Approximate values from a learned model (not calculations):

[ML-r²SCAN] Hf5Zr15Cu2Pd3 [P3m1, No. 156]: largest atomic moment = 0.170 μB
[ML-r²SCAN] MnFe3Ge2N4 [P4/mmm, No. 123]: largest atomic moment = 3.28 μB